Estimated by a model fitted to DFT

zinc blende GaSb (space group F-43m, no. 216), defect pair of a substitutional S impurity at the Sb site and a substitutional Hf impurity at the Ga site (S_Sb–Hf_Ga) by ML-HSE06 -> E_bind for Fermi level at the valence band maximum (positive = bound) -0.03 eV
CuAu-I ordered InGaAs2 (space group P-4m2), vacancy of As next to a vacancy of As, an ordered alloy by surrogate HSE06 -> E_bind for V_As^{+} + V_As^{+} ⇌ (V_As–V_As)^{2+} (positive = bound) 0.02 eV
Si2N2O (space group Cmc21), Mn on Si's site next to Nb on Si's site by ML-estimated HSE06 (remark: shallow levels aren't counted) -> (0/-) charge transition level below the CBM 3.18 eV
α-quartz GeO2 (space group P3121, no. 152), Mo_i diffusion, q = +3 by surrogate r²SCAN -> migration barrier 1.04 eV
monoclinic HfO2 (space group P21/c), Al on Hf's site next to interstitial O by ML-predicted HSE06 -> E_bind for neutral pair from neutral constituents (positive = bound) 1.27 eV
cubic Sc2O3 (space group Ia-3), Zn on Sc's site next to interstitial Mn by estimated HSE06 (remark: shallow levels aren't counted) -> (2+/+) charge transition level below the CBM 3.48 eV
bixbyite In2O3 (space group Ia-3), C on In's site next to Zn on In's site by estimated HSE06 -> E_bind for neutral pair from neutral constituents (positive = bound) 2.56 eV
molybdenite (MoS2) (space group P63/mmc, no. 194), defect pair of C in an interstitial position and a substitutional Ag impurity at the Mo site (C_i–Ag_Mo) by ML-predicted HSE06 -> E_bind for Fermi level in the middle of the gap (positive = bound) 2.21 eV